Surrogate-model predictions

{"formula": "R-3m Cs2O(0001) on I4/mcm KN3(100)", "xc": "ML-r²SCAN+rVV10", "work of interfacial separation [J/m^2]": 0.24}
{"formula": "hexagonal Ti₂InN(0001)/orthorhombic Mo₂C(111) junction", "xc": "ML-r²SCAN+rVV10", "work of interfacial separation [J/m^2]": 4.46}
{"formula": "hexagonal SrAg₅(10-10)/WC-type MoP(10-11) junction", "xc": "ML-r²SCAN+rVV10", "work of interfacial separation [J/m^2]": 2.09}
{"formula": "cubic HfB₁₂(110)/chalcopyrite ZnSnSb₂(110) junction", "xc": "ML-r²SCAN+rVV10", "remark": "this method failed a lab check: work of separation", "work of interfacial separation [J/m^2]": 1.87}